Estimates for ideal, clean interfaces

We ran ML-r2SCAN+rVV10 on trigonal CaSb2O6(10-12) on top of orthorhombic Bi2GeO5(100) and found that its work of separation (WoS) is 1.28 J m⁻².